Estimates, from a fitted model

compound | ML-estimated forbidden gap [electronvolts]
SiS0.2O1.8, 6.97
Bi0.4Sb1.6Se2.73S0.27, 1.00
Ca0.95Ba0.05FeSi2O6, 3.27
LiIn(GeTe3)2, 0.79
NaPPdO4 (I4/mcm, #140), 2.13
SrCeSc4AgSe9, 1.22
Zn5In2Sb6Se17, 1.37
Zn0.3Mg0.7WO4, 4.09
Er1.94Bi0.06Ti2O7, 3.47
NaMnVS4, 1.26
Na0.1K0.9AsSe2, 1.89
B6PS5Br (F-43m, #216), 2.76
Tl2In2SeO3, 1.94
Co4Ti(SeS)4, 0.28
ZnErAgSe3, 1.89
Fe2Te0.9Cr0.1O6 (P4_2/mnm, #136), 2.31